# Estimates from a network trained on simulations for materials that may not exist

ML-r2SCAN+rVV10, without spin-orbit coupling, over all directions run on monoclinic Sr₂YBiSe₅ (strontium yttrium bismuth selenide) (Cm) finished: mean electron mass = 0.43 electron masses
ML-r2SCAN+rVV10 run on monoclinic AgGaTe₃ (silver gallium telluride) (C2/c) finished: bulk modulus = 28.6 GPa
ML-DFT-LDA run on tetragonal Ca-Pd-Al compound CaPd₂Al₂ (P4/nmm) finished: estimated band gap = 0.00 eV
ML-r2SCAN with HSE06's shift run on a-Hf₀.₆₉Al₀.₃₁O₁.₂₃N₀.₄₁ (remark: a learned potential made the glass; this method failed a lab check) finished: estimated Tauc gap = 3.98 eV
ML-r2SCAN meta-GGA run on Ta5Rh4Pd (P4/mmm) finished: estimated band gap = 0.00 eV
ML-HSE06 hybrid DFT run on rhombohedral N₆As (R3̄m), O at the As position (OAs) (remark: further charges may be stable) finished: transition level above valence band (+1/0) = 1.08 eV
ML-r2SCAN meta-GGA run on monoclinic ordered Zn₀.₇₅Hg₀.₂₅C₂Se₂N₂ (C2/m) finished: mean electron mass = 1.76 electron masses
ML-r2SCAN meta-GGA run on orthorhombic ZnGa₂GeAsP₃ (P2₁2₁2₁) finished: energy of formation = -0.37 eV per atom
ML-r2SCAN and r2SCAN+rVV10 run on rhombohedral Sr₂OS (R3̄m) finished: static permittivity = 12.0
ML-PBEsol with spin–orbit coupling run on tetragonal Cu₃BiS₄ (copper bismuth sulfide) (I4̄2m) finished: resistivity at 300 K = 75 μΩ cm
ML-r2SCAN meta-GGA run on monoclinic Ga₂InAsSe₃ (Cm) finished: mean lattice thermal conductivity with one isotope of each element at 300 K by the Boltzmann equation in r2SCAN = 5.9 W/(m K)
ML-r2SCAN meta-GGA run on orthorhombic LaDy₂MnSnOs (Pnma) finished: plasma frequency = 1.78 eV
ML-r2SCAN+rVV10 run on MgAl₂C₂ (101̄1) (P3̄m1)/Ti₅Si₃ (101̄0) (P6₃/mcm) interface (remark: this method failed a lab check) finished: work of separation = 2.76 J/m²
ML-r2SCAN on a learned potential's paths run on orthorhombic LaSc₃O₆ (lanthanum scandium oxide) (P2₁2₁2₁), La vacancy (V_La) diffusion, ion charge: 2, path: the easiest finished: migration barrier = 2.36 eV
ML-HSE06, on the structure from r2SCAN run on tetragonal Ca₄NiO₅ (calcium nickel oxide) (P4/nmm) finished: electronic permittivity = 3.69
ML-HSE06 on a learned potential's paths run on monoclinic MnFeNb₄O₁₂ (manganese iron niobium oxide) (P2₁), Fe vacancy (V_Fe) diffusion, ion charge: 2, path: the easiest finished: migration barrier = 1.48 eV